Machine-learning estimates, not calculations

Calculations on platinum(111) covered by niobium digermanide (10-11) with estimated r2SCAN+rVV10 yield an interfacial work of separation of 3.92 J m-2.

With estimated r2SCAN+rVV10, we obtain for strontium yttrium oxide (001) covered by dicobalt boride (101) (remark: this method failed a lab check: work of separation) an interfacial work of separation of 1.49 J m-2.

Calculations on YCuO2(11-20) covered by barium zirconate (100) with estimated r2SCAN+rVV10 yield an interfacial work of separation of 1.69 J m-2.

Calculations on rubidium oxide (110) covered by copper germanium telluride (010) with estimated r2SCAN+rVV10 (remark: this method failed a lab check: work of separation) yield an interfacial work of separation of 1.02 J m-2.

With estimated r2SCAN+rVV10, we obtain for LaMg2(100) covered by HoHg(111) an interfacial work of separation of 2.15 J m-2.

Calculations on Ti8C5(01-12) covered by silver subfluoride (01-11) with estimated r2SCAN+rVV10 yield an interfacial work of separation of 2.66 J m-2.

Calculations on Pm-3n W(100) on Pbca HfO2(001) with estimated r2SCAN+rVV10 (remark: this method failed a lab check: work of separation) yield an interfacial work of separation of 2.78 J m-2.

Calculations on thulium(0001) covered by HgIn(11-20) with estimated r2SCAN+rVV10 yield an interfacial work of separation of 2.56 J m-2.

Calculations on nickel subsulfide (01-12) covered by hexagonal niobium nitride (10-10) with estimated r2SCAN+rVV10 yield an interfacial work of separation of 2.39 J m-2.

With estimated r2SCAN+rVV10, we obtain for Ibam Ba2ZnSb2(010) on P4/mbm KAlF4(001) an interfacial work of separation of 0.38 J m-2.

With estimated r2SCAN+rVV10, we obtain for Pm-3n Nb3Au(100) on I41/amd Mo2N(001) an interfacial work of separation of 3.87 J m-2.

Calculations on I4/mmm WSi2(110) on Fm-3m PbSe(111) with estimated r2SCAN+rVV10 (remark: this method failed a lab check: work of separation) yield an interfacial work of separation of 1.02 J m-2.

With estimated r2SCAN+rVV10, we obtain for cesium(110) covered by Nb3Si(100) an interfacial work of separation of 0.79 J m-2.

With estimated r2SCAN+rVV10, we obtain for sodium bismuthate (0001) covered by SrAg5(0001) (remark: this method failed a lab check: work of separation) an interfacial work of separation of 2.48 J m-2.

Calculations on P-6m2 MoP(10-11) on I4/m Nb21S8(100) with estimated r2SCAN+rVV10 yield an interfacial work of separation of 3.78 J m-2.

With estimated r2SCAN+rVV10, we obtain for bismuth selenide (0001) covered by TiIr3(111) (remark: this method failed a lab check: work of separation) an interfacial work of separation of 1.81 J m-2.

Calculations on Fd-3m Bi2Ru2O7(100) on Cmcm Ca3VN3(100) with estimated r2SCAN+rVV10 (remark: this method failed a lab check: work of separation) yield an interfacial work of separation of 2.05 J m-2.

With estimated r2SCAN+rVV10, we obtain for C2/m Gd3BiO3(100) on F-43m BeTe(110) an interfacial work of separation of 1.11 J m-2.

Calculations on lanthanum monosulfide (100) covered by platinum(100) with estimated r2SCAN+rVV10 yield an interfacial work of separation of 3.27 J m-2.

Calculations on lithium sulfide (110) covered by chromium aluminum carbide (10-10) with estimated r2SCAN+rVV10 (remark: this method failed a lab check: work of separation) yield an interfacial work of separation of 0.53 J m-2.

With estimated r2SCAN+rVV10, we obtain for potassium niobate (100) covered by iron diselenide (101) an interfacial work of separation of 0.3 J m-2.

Calculations on Pnma SnSe(100) on P-3m1 CaCd2As2(10-11) with estimated r2SCAN+rVV10 yield an interfacial work of separation of 0.49 J m-2.

Calculations on ruthenium dioxide (100) covered by CaAg(001) with estimated r2SCAN+rVV10 yield an interfacial work of separation of 2.93 J m-2.

Calculations on hexagonal molybdenum disulfide (0001) covered by Ru2Si(100) with estimated r2SCAN+rVV10 (remark: this method failed a lab check: work of separation) yield an interfacial work of separation of 1.66 J m-2.

Calculations on indium phosphide (111)B covered by LaGa2(0001) with estimated r2SCAN+rVV10 (remark: this method failed a lab check: work of separation) yield an interfacial work of separation of 2.92 J m-2.

Calculations on scandium fluoride (100) covered by SrMg(100) with estimated r2SCAN+rVV10 (remark: this method failed a lab check: work of separation) yield an interfacial work of separation of 1.03 J m-2.

With estimated r2SCAN+rVV10, we obtain for Pm-3m VTc(110) on Cmcm ZrSi(001) an interfacial work of separation of 4.07 J m-2.

Calculations on aluminum(001) deposited on Mo-terminated trimolybdenum silicide (001) with estimated r2SCAN+rVV10 (remark: this method has passed no lab check, and failed one on pairs that react) yield an interfacial work of separation of 3.81 J m-2.

With estimated r2SCAN+rVV10, we obtain for potassium antimonide (10-10) covered by FeCo(110) (remark: this method failed a lab check: work of separation) an interfacial work of separation of 0.89 J m-2.

Calculations on Pnma IrSi(011) on P63/mmc Ti3Al(10-10) with estimated r2SCAN+rVV10 yield an interfacial work of separation of 4.07 J m-2.

With estimated r2SCAN+rVV10, we obtain for cerium(111) deposited on osmium diboride (210) (remark: this method has passed no lab check, and failed one on pairs that react) an interfacial work of separation of 3.81 J m-2.

With estimated r2SCAN+rVV10, we obtain for Immm K2PtS2(001) on I4mm Pb2ZrTiO6(110) [perovskite (100)] an interfacial work of separation of 0.49 J m-2.